Surrogate-model predictions

[ML-HSE06] monoclinic hafnium(IV) oxide in P21/c, No. 14, P-Ni pair (P_Hf–Ni_Hf): pair binding energy (isolated defects minus complex) for (Ni_Hf-P_Hf)⁺¹ formed from Ni_Hf⁰ + P_Hf⁺¹ = 0.63 eV
[ML-predicted HSE06] alpha-quartz silicon(IV) oxide in P3221, No. 154, K-vacancy pair (K_i–Va_Si): pair binding energy (isolated defects minus complex) for neutral defects = 6.55 eV
[ML-HSE06] alpha-gallium mononitride, Te-Ag pair (Te_N–Ag_Ga): pair binding energy (isolated defects minus complex) for (Ag_Ga-Te_N)⁻¹ formed from Ag_Ga⁻² + Te_N⁺¹ = 1.53 eV
[ML-HSE06] monoclinic ZrO2 in P21/c, Ge on Zr's site next to Zn on Zr's site: pair binding energy (isolated defects minus complex) for neutral defects = 0.66 eV